A fitted model's guesses (not simulated directly):

Task: estimate the ML-r2SCAN result for LiCu$_{7}$Ni$_{8}$RhAu$_{7}$ (R3m).
Answer: incompressibility 167 GPa